Estimated by a model fitted to DFT

ML-estimated HSE06 gives a Fe_i interstitial beside C at an O site in monoclinic ZrO2 a complex binding energy for total charge +8 of -1.36 eV. ML-predicted HSE06 predicts that a complex of Sr at an In site and an extra, interstitial O atom in bixbyite In2O3 (remark: shallow levels aren't counted) has a +1/0 thermodynamic level (from VBM) of 1.19 eV. ML-estimated r2SCAN predicts that Mn in interstitial configuration with charge 0 in wurtzite AlN has a migration energy of 1.09 eV. ML-predicted HSE06 predicts that substitutional Ta on the Si site paired with La substituting for Si at nearest-neighbour distance in β-Si3N4 has a defect-pair binding energy for La_Si(-1) + Ta_Si(0) → La_Si–Ta_Si(-1) of 0.41 eV. ML-r2SCAN predicts that migration of interstitial S in HfO2 (P21/c) (monoclinic, charge 0) has a long-range migration barrier of 1.85 eV. surrogate HSE06 gives the Be_Al-Ti_Al pair in alpha-Al2O3 (R-3c) a binding energy for E_F pinned at the valence band's top of -0.43 eV. ML-estimated HSE06 gives Cu substituting C and migrating via a C vacancy in charge state +1 in SiC (F-43m) (3C) a diffusion barrier of 4.07 eV. ML-estimated HSE06 gives the 1NN complex of W substituting for Hf with the K-on-Zr substitution in HfZrO4 (Pc) (an ordered alloy) (remark: shallow levels aren't counted) a E(-5/-6) − E_VBM of 5.4 eV. ML-estimated HSE06 gives a complex of a copper atom at an interstitial site and a Cu_i interstitial in α-quartz SiO2 (P3221) (remark: shallow levels aren't counted) a ε(+3/+2) − E_V of 0.9 eV. ML-estimated HSE06 predicts that a single Ni interstitial directly beside Pd on the C sublattice in diamond (remark: shallow levels aren't counted) has a ε(0/-1) − E_V of 3.07 eV. ML-estimated HSE06 gives the Au_Si-F_Si pair in silicon (remark: shallow levels aren't counted) a +1/0 level below the conduction band minimum of 0.59 eV. ML-predicted HSE06 predicts that a complex of Be on the Ga site and a Cl_i interstitial in zinc-blende GaAs (remark: shallow levels aren't counted) has a E_C − ε(0/-1) of 0.26 eV.